A fitted model's guesses for real and hypothetical materials

[ML-r2SCAN] intermetallic Ti2FeRu (P-3, #147): stiffness matrix element C12 = 103 GPa
[ML-HSE06] sodium gold fluoride NaAuF4 (Fddd, #70): predicted E_g (direct) = 4.4 eV
[ML-r2SCAN + SOC] Ba5B4P2O16 (C2/m, #12): SOC-induced conduction-band spin splitting = 0 meV
[ML-r2SCAN] potassium gallium oxide KGaO2 (P1, #1): D_calc = 3.6 g/cc